V3C2 (space group P312), (11-20) surface by ML-DFT-r2SCAN → E_vac − EF 3.6 eV
amorphous Si0.63B0.21P0.16O1.98 by ML-DFT-r2SCAN (remark: a learned potential made the glass) → ε(0) 3.9
BiIn2O3F3 (space group P2/c, #13), (10-1) slab by ML-DFT-r2SCAN → IP 6.6 eV
Mg9Zn3InCu12Sn3 (space group I4mm, #107) by ML-DFT-r2SCAN → estimated band gap 0.0 eV
amorphous Se0.57Ge0.35As0.08 by ML-DFT-r2SCAN (remark: a learned potential made the glass) → ε(0) 11
Sr20InAu3N3O (space group P1, #1), strontium–indium anti-site defect pair, charge: 0 by ML-DFT-r2SCAN → ΔE for site exchange of a nearby atom pair 1.7 eV
strontium scandium titanium sulfide SrSc2TiS6 (space group C2/m, #12) by ML-r²SCAN+D4 → formation enthalpy -2.1 eV/atom
aluminum molybdenum nitride AlMo2N5 (space group P2/c, #13) by ML-DFT-r2SCAN → bulk modulus K 191 GPa
gallium arsenide–Ba0.2Ca0.8O interface by ML-r²SCAN with hybrid band edges (remark: a learned potential made the glass; this method failed a lab check) → conduction band discontinuity (insulator minus the semiconductor) 1.3 eV
calcium gold silicide Ca5AuSi2 (space group I4/mcm, #140) by ML-DFT-HSE06 → estimated band gap 0.0 eV
InAsSe (space group Pnnn, #48) by ML-r²SCAN and r²SCAN+rVV10 → electronic dielectric constant 9
Hf4FeP (space group I422), (103) surface by ML-DFT-r2SCAN → E_vac − EF 3.7 eV
intermetallic Ca7Pt3 (space group P6_3mc, #186), (10-10) slab by ML-DFT-r2SCAN → surface energy per unit area 0.6 J m-2
Ga0.5625In0.4375As/Ga0.6875Al0.3125P interface grown on GaAs(001) by ML-HSE06 + spin-orbit coupling (remark: this method failed a lab check) → valence band step from the second layer to the first layer 0.6 eV
LaScIn2S6 (space group Cmc21) by ML-DFT-HSE06 → estimated band gap 2.8 eV
CsTl2SeF (space group P21/m), (001) surface, from the bulk band edges by ML-DFT-HSE06 → IP 4.3 eV
crystalline W3AlN4/silica interface by ML-DFT-r2SCAN (remark: a learned potential made the glass) → unrelaxed work of separation 1.1 J m-2
amorphous Ge45Si11Se44 by ML-r²SCAN+D3 (remark: a learned potential made the glass) → estimated Eg excluding tail states 1.4 eV
Ag9As2BrO12 (space group I222, #23) by ML-DFT-r2SCAN (remark: without LO-TO splitting) → highest phonon wavenumber at q = 0 (without LO–TO splitting) 787 1/cm
magnesium cadmium selenide Mg2CdSe3 (space group Fdd2, #43), migration of the magnesium vacancy, ion charge: 2, path: the easiest by ML-HSE06 on a learned potential's paths → activation energy for migration 0.8 eV
Cu (space group Fm-3m), dilute La solute by ML-DFT-r2SCAN → heat of solution with respect to the pure elemental solute 2.3 eV
Mo2B on H-terminated diamond(001) by ML-DFT-r2SCAN → specific interface energy γi 3.3 J m-2
AuCu/SiGe (110) by ML-DFT-r2SCAN → specific interface energy γi 0.7 J m-2
amorphous SiO2/HfO2 with an oxide layer of Ti, at 3.6×10¹⁴ cations/cm² by ML-DFT-r2SCAN (remark: a learned potential made the glass; this method failed a lab check; the HfO2 is largely crystalline) → gate threshold voltage shift -0.09 V